Learned estimates of DFT results for known or invented materials.

With ML-r²SCAN, we obtain for SnGeO4(100) (space group Cmmm, #65) a CO adsorption energy using the regularized-restored SCAN (r²SCAN) functional of -0.74 eV. With ML-HSE06, we obtain for NaInAl2Se4 (space group I422, #97) an estimated band gap of 2.12 eV. Calculations on PtSeS (space group P3m1, #156) with ML-HSE06 yield an estimated band gap of 0.61 eV. With ML-r2SCAN and r2SCAN+rVV10, we obtain for KY2Nb2Cu7Se12 (space group P-1, #2) an ε_∞ of 7.44. With ML-HSE06, we obtain for C18H16BrNO4 (space group P21) an estimated band gap of 3.91 eV. Calculations on Li3Ni4CaO8(010) (space group Cm, #8) with ML-RPBE yield a DFT (RPBE) adsorption energy for O* of 1.98 eV. With ML-r2SCAN+rVV10, we obtain for Fr2PtS2 (space group Immm, #71) an E_f of -1.06 eV per atom. Calculations on Ca3WN3 (space group P63/m, #176) with ML-r²SCAN yield an orientation-averaged linear expansion coefficient α(300 K) of 11.3 ppm/K. With ML-RPBE, we obtain for the (110) surface of Mn3W5 (space group Im-3m) a DFT (RPBE) adsorption energy for N* of -1.81 eV. With ML-HSE06 + spin-orbit coupling, we obtain for the junction between GaP0.25As0.75 and GaP0.1875As0.8125 on a (001) In0.25Al0.75P substrate (remark: this method failed a lab check) a valence band offset ΔE_v (positive if lower in GaAs0.8125P0.1875) of -0.04 eV. Calculations on Ni5OF8 (space group C2/m) with ML-r2SCAN+U (remark: without LO-TO splitting) yield a top zone-centre optical mode of 585 cm^-1. Calculations on Si0.85Sr0.15O0.351N0.999 glass with ML-r2SCAN+rVV10 (remark: a learned potential made the glass) yield a density of 3.19 g cm⁻³. With ML-RPBE, we obtain for AgReF7(10-12) (space group P-3, #147) a DFT (RPBE) adsorption energy for H* of 0.00 eV. With an ML model of a dielectric-dependent hybrid + spin-orbit coupling, we obtain for the junction between β-Al0.25In0.25Ga1.5O3 and β-Ga0.5Al1.5O3 on a (010) β-AlGaO3 substrate (remark: this method failed a lab check) a valence band offset ΔE_v (positive if lower in β-Al1.5Ga0.5O3) of 0.21 eV. Calculations on ZnGe(061) (space group Cmcm, #63) with ML-r²SCAN yield a surface energy σ of 0.52 J m⁻². Calculations on TlTiO3F (space group C2/m, #12) with ML-r²SCAN yield a lattice contribution to the thermal conductivity at 300 K (directional average, single isotope per element, r2SCAN + BTE) of 3.01 W m⁻¹ K⁻¹. With ML-r²SCAN, we obtain for (MgO)0.45(SrO)0.29(SiO2)0.26 glass (remark: a learned potential made the glass) an estimated electronic gap counting tail states of 3.90 eV. Calculations on Ag2FeGeS4 (space group Pc, #7) with ML-r2SCAN and HSE06 yield an ε_∞ of 6.25. Calculations on the (010) surface of AgZnInTe3 (space group Cm) with ML-r²SCAN yield an IP of 5.29 eV. Calculations on Cs4Pd3S2 (space group Pc, #7) with ML-r²SCAN yield an estimated band gap of 0.65 eV. Calculations on LaScO4 (space group P21/c, #14) (temperature: 300) with ML-r²SCAN yield a lattice contribution to the thermal conductivity at 300 K (directional average, single isotope per element, r2SCAN + BTE) of 4.5 W m⁻¹ K⁻¹. With ML-r²SCAN, we obtain for CdAl2SnAs4 (space group I-42m) (temperature: 300) a lattice contribution to the thermal conductivity at 300 K (directional average, single isotope per element, r2SCAN + BTE) of 14.9 W m⁻¹ K⁻¹. Calculations on Rb3HBrCl (space group P21/m, #11) with ML-r2SCAN+rVV10 yield an electron effective mass of 0.67 m₀. Calculations on Bi2PbI (space group I-4m2, #119) with ML-r2SCAN+rVV10 yield an estimated band gap of 0.00 eV.